A fitted model's guesses (not first-principles results)

| formula | space group | theory | remark | result |
|---|---|---|---|---|
| NbN(10-10) (P-6m2) on Ga2AsP(001) (P-4m2) [zincblende (100)] | - | ML-r2SCAN+rVV10 with HSE06 band edges | this method failed a lab check | electron barrier 1.50 eV |
| Bi1 F6 Na1 Tl2 | No. 14 | ML-hybrid DFT (HSE06) | - | estimated band gap 5.06 eV |
| Sr2Ru3O8 | C2/m | ML-r2SCAN+U | without LO-TO splitting | highest zone-center phonon frequency 643 cm⁻¹ |
| Rb2ZnTcP3O13 | R32 | ML-DFT (r2SCAN) | without LO-TO splitting | highest zone-center phonon frequency 1163 cm⁻¹ |